Surrogate-model predictions for possibly hypothetical materials:

an ML model of a learned potential run on melt-quenched amorphous Al0.56La0.38Si0.06O1.53 finished: density = 4.4 g/cc
an ML model of a learned potential run on melt-quenched amorphous SiYAlLaOxNy (Si:Y:Al:La = 46:24:19:11, O:N = 79:21) finished: density = 3.9 g/cc